Machine-learning estimates, not calculations

We ran ML-r²SCAN+rVV10 on CuZn (110) bonded to rhenium diboride-structured ReB2 (11−20) (remark: this method has passed no lab check, and failed one on pairs that react) and found that its interface separation energy is 3.69 J/m2.

We ran ML-r²SCAN+rVV10 on K (111)/Ti2InN (0001) and found that its work of separation per unit area is 1.04 J/m2.

We ran ML-r²SCAN+rVV10 on Pm-3m Ti3AlN(111) on Fd-3m YNi2(100) and found that its work of separation per unit area is 3.69 J/m2.

We ran ML-r²SCAN+rVV10 on Pm-3m HoTl(110) on I4/mmm BaO2(001) (remark: this method failed a lab check: work of separation) and found that its work of separation per unit area is 3.64 J/m2.

We ran ML-r²SCAN+rVV10 on Mo3Ga (100)/BAsO4 (100) (remark: this method failed a lab check: work of separation) and found that its work of separation per unit area is 1.56 J/m2.

When HfS2 (0001)/CdAs2 (100) is calculated with ML-r²SCAN+rVV10, the work of separation per unit area is 0.53 J/m2.

We ran ML-r²SCAN+rVV10 on Al (110)/Nd2O2S (0001) (remark: this method failed a lab check: work of separation) and found that its work of separation per unit area is 1.07 J/m2.

When Th2N2Te (102)/BaO (100) is calculated with ML-r²SCAN+rVV10, the work of separation per unit area is 0.8 J/m2.

When KCl (100)/RbPrSe2 (0001) is calculated with ML-r²SCAN+rVV10, the work of separation per unit area is 0.23 J/m2.

When Ta (110)/CaO2H2 (0001) is calculated with ML-r²SCAN+rVV10 (remark: this method failed a lab check: work of separation), the work of separation per unit area is 0.37 J/m2.

We ran ML-r²SCAN+rVV10 on PtSe2 (0001)/YGe3 (010) and found that its work of separation per unit area is 1.76 J/m2.

When P21/c MoO2(100) on P63/mmc BaNiO3(10-10) is calculated with ML-r²SCAN+rVV10 (remark: this method failed a lab check: work of separation), the work of separation per unit area is 1.19 J/m2.

We ran ML-r²SCAN+rVV10 on HfSe2 (0001)/Cd2GeAs4 (100) and found that its work of separation per unit area is 0.36 J/m2.

When Cu3TaS4 (110)/TmNiSb (110) is calculated with ML-r²SCAN+rVV10, the work of separation per unit area is 1.43 J/m2.

When Fm-3m HfN(100) on R-3m Bi(0001) is calculated with ML-r²SCAN+rVV10, the work of separation per unit area is 0.97 J/m2.

When NiSi (111)/Ag (100) is calculated with ML-r²SCAN+rVV10, the work of separation per unit area is 2.41 J/m2.

When tetragonal YSi2 (001)/CdZnTe2 (001) [zincblende (100)] is calculated with ML-r²SCAN+rVV10 (remark: this method failed a lab check: work of separation), the work of separation per unit area is 0.63 J/m2.

We ran ML-r²SCAN+rVV10 on TiGa3 (112)/PtAl (110) and found that its work of separation per unit area is 2.7 J/m2.

When body-centered cubic W (111)/CaSO4 (001) is calculated with ML-r²SCAN+rVV10 (remark: this method failed a lab check: work of separation), the work of separation per unit area is 0.65 J/m2.

When PrH2 (111)/CuAl (001) is calculated with ML-r²SCAN+rVV10, the work of separation per unit area is 1.87 J/m2.

When Ba3SnO (110)/TaB2 (10-11) is calculated with ML-r²SCAN+rVV10, the work of separation per unit area is 1.13 J/m2.

When Ru7B3 (10-10)/V (110) is calculated with ML-r²SCAN+rVV10, the work of separation per unit area is 5.93 J/m2.

When ScAl3 (110)/hexagonal C (0001) is calculated with ML-r²SCAN+rVV10, the work of separation per unit area is 0.47 J/m2.

We ran ML-r²SCAN+rVV10 on PtAl (100)/K2PdCl4 (001) (remark: this method failed a lab check: work of separation) and found that its work of separation per unit area is 0.91 J/m2.

We ran ML-r²SCAN+rVV10 on Os (0001) bonded to B-terminated aluminium diboride-structured TaB2 (0001) (remark: this method has passed no lab check, and failed one on pairs that react) and found that its interface separation energy is 4.31 J/m2.

When CaTi2O4 (001)/CaO (100) is calculated with ML-r²SCAN+rVV10 (remark: this method failed a lab check: work of separation), the work of separation per unit area is 0.93 J/m2.

We ran ML-r²SCAN+rVV10 on Pt(111) on B-ended AlB2(0001) (aluminium diboride structure) (remark: this method has passed no lab check, and failed one on pairs that react) and found that its interface separation energy is 3.05 J/m2.

When W2C (101)/Rh (111) is calculated with ML-r²SCAN+rVV10, the work of separation per unit area is 4.91 J/m2.

When LaCd (110)/LiO (11-20) is calculated with ML-r²SCAN+rVV10 (remark: this method failed a lab check: work of separation), the work of separation per unit area is 5.28 J/m2.

When Cu2ZnSiTe4 (001)/Nb2Se9 (001) is calculated with ML-r²SCAN+rVV10, the work of separation per unit area is 0.58 J/m2.

When K (110) bonded to Nb-terminated aluminium diboride-structured NbB2 (0001) is calculated with ML-r²SCAN+rVV10 (remark: this method has passed no lab check, and failed one on pairs that react), the interface separation energy is 0.77 J/m2.

When La (001) bonded to CuAl2-structured Ta2B (101) is calculated with ML-r²SCAN+rVV10 (remark: this method has passed no lab check, and failed one on pairs that react), the interface separation energy is 3.13 J/m2.